A fitted model's guesses for materials that may not exist

With ML-HSE06, we obtain for Cl6 Mg2 Pb1 [C2/m, #12] an estimated bandgap energy of 5.03 eV.
With ML-r²SCAN+rVV10, we obtain for Bi1 In1 Sn3 [Pnma, #62] an estimated bandgap energy of 0.00 eV.